Approximate values from a learned model (not calculations)

ML-r²SCAN+rVV10 with HSE06 band edges predicts that hexagonal AlTi4N3 (0001) deposited on cubic lanthanum zirconate (110) (remark: this method failed a lab check) has an electron Schottky barrier of 1.43 eV.
ML-r²SCAN+rVV10 with HSE06 band edges predicts that hexagonal molybdenum phosphide (10-10) deposited on cubic magnesium oxide (100) (remark: this method failed a lab check) has an electron Schottky barrier of 4.78 eV.
ML-r²SCAN+rVV10 with HSE06 band edges gives cubic Mo3Ga (100) deposited on orthorhombic Te2SO7 (010) (remark: this method failed a lab check) an electron Schottky barrier of 1.39 eV.
ML-r²SCAN+rVV10 with HSE06 band edges gives hexagonal vanadium diboride (10-12) deposited on monoclinic Ba2Bi2O5 (100) (remark: this method failed a lab check) an electron Schottky barrier of 0.64 eV.
ML-r²SCAN+rVV10 with HSE06 band edges predicts that trigonal titanium diselenide (0001) deposited on tetragonal Cu2CdSiTe4 (110) (remark: this method failed a lab check) has an electron Schottky barrier of 0.95 eV.
ML-r²SCAN+rVV10 with HSE06 band edges predicts that monoclinic Pd7Se2 (001) deposited on orthorhombic OsAs2 (101) (remark: this method failed a lab check) has an electron Schottky barrier of 0.74 eV.
ML-r²SCAN+rVV10 with HSE06 band edges predicts that cubic LaCd (111) deposited on tetragonal Ca4As2O (001) (remark: this method failed a lab check) has an electron Schottky barrier of 0.25 eV.
ML-r²SCAN+rVV10 with HSE06 band edges predicts that tetragonal Zr2Ni (211) deposited on hexagonal beryllium oxide (11-20) (remark: this method failed a lab check) has an electron Schottky barrier of 4.57 eV.
ML-r²SCAN+rVV10 with HSE06 band edges gives P63/mmc Os(10-10) on Pnma MoO3(100) (remark: this method failed a lab check) an electron Schottky barrier of 0.22 eV.
ML-r²SCAN+rVV10 with HSE06 band edges predicts that Im-3m Fe(110) on P2/c InTaO4(010) (remark: this method failed a lab check) has an electron Schottky barrier of 1.31 eV.
ML-r²SCAN+rVV10 with HSE06 band edges gives orthorhombic titanium monosilicide (110) deposited on tetragonal zinc aluminum selenide (100) (remark: this method failed a lab check) an electron Schottky barrier of 1.48 eV.
ML-r²SCAN+rVV10 with HSE06 band edges gives I4/mmm MoSi2(101) on R-3m KLuS2(0001) (remark: this method failed a lab check) an electron Schottky barrier of 3.09 eV.
ML-r²SCAN+rVV10 with HSE06 band edges predicts that cubic LuMg (100) deposited on cubic indium antimonide (110) (remark: this method failed a lab check) has an electron Schottky barrier of -0.15 eV.
ML-r²SCAN+rVV10 with HSE06 band edges predicts that cubic silver (100) deposited on monoclinic V2Se9 (110) (remark: this method failed a lab check) has an electron Schottky barrier of 0.73 eV.
ML-r²SCAN+rVV10 with HSE06 band edges predicts that cubic YPd3 (100) deposited on cubic calcium oxide (100) (remark: this method failed a lab check) has an electron Schottky barrier of 2.26 eV.
ML-r²SCAN+rVV10 with HSE06 band edges predicts that orthorhombic nickel monosilicide (011) deposited on cubic gallium arsenide (110), coincidence cell 3 (remark: this method failed a lab check) has an electron Schottky barrier of 0.81 eV.
ML-r²SCAN+rVV10 with HSE06 band edges predicts that Pnma Ni2Si(001) on R-3c Cr2O3(01-12) (remark: this method failed a lab check) has an electron Schottky barrier of 1.80 eV.
ML-r²SCAN+rVV10 with HSE06 band edges gives Im-3m Ta(110) on P4/nmm CaHI(001) (remark: this method failed a lab check) an electron Schottky barrier of 0.77 eV.
ML-r²SCAN+rVV10 with HSE06 band edges gives cubic FeCo (110) deposited on orthorhombic zinc monoantimonide (001) (remark: this method failed a lab check) an electron Schottky barrier of 0.53 eV.
ML-r²SCAN+rVV10 with HSE06 band edges gives cubic hafnium nitride (100) deposited on rhombohedral Ba3W2O9 (11-23) (remark: this method failed a lab check) an electron Schottky barrier of 0.48 eV.
ML-r²SCAN+rVV10 with HSE06 band edges predicts that Im-3m Ta(111) on Pnma MoO3(100) (remark: this method failed a lab check) has an electron Schottky barrier of 0.16 eV.
ML-r²SCAN+rVV10 with HSE06 band edges predicts that tetragonal niobium arsenide (001) deposited on rhombohedral Bi2Te2S (0001) (remark: this method failed a lab check) has an electron Schottky barrier of -0.63 eV.
ML-r²SCAN+rVV10 with HSE06 band edges gives cubic niobium nitride (100) deposited on tetragonal CdZnTe2 (001) [zincblende (100)] (remark: this method failed a lab check) an electron Schottky barrier of 0.35 eV.
ML-r²SCAN+rVV10 with HSE06 band edges gives tetragonal copper dialuminide (110) deposited on tetragonal barium titanate (100) (remark: this method failed a lab check) an electron Schottky barrier of 0.10 eV.